We used a machine-learned model to estimate what the named method would give for every value below; these are not calculations or measurements. Some random noise has been added.

Q: What is the ML-estimated r2SCAN relaxed work of separation for Ta(110) in contact with MoSi-terminated Mo3Si(001) (A15 structure) across an interface containing S at an areal density of 4.2 nm^-2 (remark: not checked against measurements)? A: about 1.9 J m-2.
ML-estimated r2SCAN+rVV10 predicts the relaxed work of separation for the Ru(0001)-on-PbO(001) (litharge structure) interface carrying 7.4 atoms/nm² of F (remark: this method failed a lab check: a work of adhesion's change between two substrates) to be 1.3 J m-2.
The ML-estimated r2SCAN+rVV10 value of the work of separation after relaxation for an interface holding 9.5 atoms of S per square nanometre between La(001) and B-terminated TiB2(0001) (aluminium diboride structure) (remark: this method has passed no lab check, and failed one on pairs that react) is 2.1 J m-2.
The ML-estimated r2SCAN data give the impurity-modified work of separation for Au(111) in contact with NbSi2(11-21) (C40 structure) across an interface containing 7.8 atoms of B per square nanometre (remark: not checked against measurements) as about 1.87 J m-2.
The ML-estimated r2SCAN+rVV10 relaxed work of separation (impurity left on the energetically preferred surface) for the Au(111)/PdSi(111) (MnP structure) interface with H at a dose of 1.4e15 cm^-2 (remark: this method has passed no lab check, and failed one on pairs that react) is about 1.1 J m-2.
Evaluating the relaxed interfacial work of separation for an overlayer of W(110) on NaF(001) (rock salt structure) with B at a coverage of 0.17 ML at the buried interface (remark: this method failed a lab check: a work of adhesion's change between two substrates) with ML-estimated r2SCAN+rVV10 gives about 1.02 J m-2.
When the Ni(111)/MgGa2O4(001) (spinel structure) stack with 13.7 atoms of F per square nanometre between the layers (remark: this method failed a lab check: a work of adhesion's change between two substrates) is treated with ML-estimated r2SCAN+rVV10, the relaxed separation work (lower of the values for leaving the impurity on the film or on the substrate) is 0.7 J m-2.
For reference, the ML-estimated r2SCAN relaxed separation work for a layer of Ga(010) on a substrate of WSi2(001) (molybdenum disilicide structure) with 1.20 ML of O sandwiched between them (remark: not checked against measurements) is 0.6 J m-2.
The entry for an interface holding a sheet density of 8.5e14 P atoms per cm² between Cu(001) and TaSi2(0001) (C40 structure) (remark: not checked against measurements) records the ML-estimated r2SCAN work of separation as 1.8 J m-2.
Density functional theory with ML-estimated r2SCAN+rVV10 puts the relaxed interfacial work of separation for an overlayer of Co(0001) on ScPO4(100) (zircon structure) with C at a coverage of 0.64 ML at the buried interface (remark: this method failed a lab check: a work of adhesion's change between two substrates) at 0.5 J m-2.
Q: What is the ML-estimated r2SCAN+rVV10 work of separation (relaxed separated slabs minus the joined interface, per unit area, with the impurity on its preferred side) for Cu(111) deposited over 4.7 O atoms per square nanometre on Ti2N(111) (anti-rutile structure) (remark: this method has passed no lab check, and failed one on pairs that react)? A: 1.6 J m-2.
For a system consisting of Ir(111) bonded to Si3N4(0001) (α-silicon nitride structure) with 1.3e15 F atoms per square centimetre in between (remark: not checked against measurements), the ML-estimated r2SCAN impurity-modified work of separation is 0.8 J m-2.
The value we adopt for the ML-estimated r2SCAN separation energy per unit area (after relaxation, impurity kept on the side that minimizes the energy) of the interface between Ca(111) and ScB2(10-11) (aluminium diboride structure) containing S impurities at 6.4e14 cm⁻² (remark: not checked against measurements) is 1.40 J m-2.
For the Ru(0001)/HfO2(-111) (baddeleyite structure) stack with 6.9e14 atoms/cm² of H between the layers (remark: not checked against measurements), the impurity-modified work of separation expected from ML-estimated r2SCAN is 0.7 J m-2.
At the ML-estimated r2SCAN+rVV10 level, the relaxed work of adhesion for W(110) bonded to TiN(001) (rock salt structure) with 8.4 Zr atoms per square nanometre in between (remark: this method has passed no lab check, and failed one on pairs that react) is 2.83 J m-2.
